Estimated by a model fitted to DFT

## wurtzite GaN, Te substituting for N in the first coordination shell of interstitial Na
ML-predicted HSE06 results
complex binding energy with E_F at the conduction band's bottom: -0.2 eV